Surrogate-model predictions

Within ML-predicted r²SCAN+rVV10, TiIr$_{3}$(111) deposited on KO(111) (remark: this method failed a lab check: work of separation) is found to have an ideal work of separation (W$_{sep}$) of 0.65 J/m2.
YB$_{2}$(10-11) deposited on RbAlF$_{4}$(001) was studied in ML-predicted r²SCAN+rVV10 (remark: this method failed a lab check: work of separation), where its ideal work of separation (W$_{sep}$) equals 0.18 J/m2.
Within ML-predicted r²SCAN+rVV10, Mo$_{5}$Si$_{3}$(100) deposited on Fe$_{2}$O$_{3}$(10-11) (remark: this method failed a lab check: work of separation) is found to have an ideal work of separation (W$_{sep}$) of 3.35 J/m2.
Mg$_{3}$Sb$_{2}$(01-11) deposited on RbErS$_{2}$(0001) was studied in ML-predicted r²SCAN+rVV10, where its ideal work of separation (W$_{sep}$) equals 0.24 J/m2.